Machine-learning estimates for possibly hypothetical materials (not calculations)

Formula & Method & Remark & Work of interfacial separation [J m⁻²] \\
\hline
film of cubic Si (111) on orthorhombic Li$_{2}$PdO$_{2}$ (011) & ML-r2SCAN+rVV10 & this method failed a lab check & 1.86 \\